Output of a DFT surrogate for real and hypothetical materials

With ML-r2SCAN with HSE06 band edges, we obtain for O-site Cl (Cl_O) in orthorhombic BaNiO2 (Cmcm) (in the growth that favours it most) (remark: further charges may be stable) a defect formation energy with EF halfway between the VBM and CBM of 2.54 eV.

With ML-r2SCAN, we obtain for orthorhombic Tl2S3 (Imm2) an optical dielectric constant calculated with r2SCAN of 8.2.

With ML-r2SCAN, we obtain for a dilute Cr solute in Ag (Fm-3m) a solution enthalpy referenced to the pure solute element of 0.70 eV.

With ML-r2SCAN+rVV10, we obtain for Cd(0001)/SnSe monolayer an unrelaxed interfacial cleavage energy of 0.56 J/m2.